Rough figures, taken from calculations and perturbed at random

approximate HSE06 predicts that a nearest-neighbor pair of substitutional boron on the silicon sublattice and boron replacing a carbon atom in 4H-SiC (P63mc) has a ε(0/-1) − E_V of 1.57 eV.

approximate HSE06 predicts that the Mg_Zr substitutional defect paired with Y at a site normally held by Zr at nearest-neighbour distance in baddeleyite (ZrO2) has a thermodynamic charge transition level (-1/-3) from the valence band of 1.35 eV.

approximate HSE06 gives the nearest-neighbour pair of one B atom in place of a host Al atom and interstitial N in wurtzite AlN (P63mc) a +1/0 charge-state transition energy above the VBM of 1.98 eV.

approximate HSE06 gives substitutional Si on the Hf sublattice next to W substituting for Hf in monoclinic HfO2 a ε(0/-1) − E_V of 4.64 eV.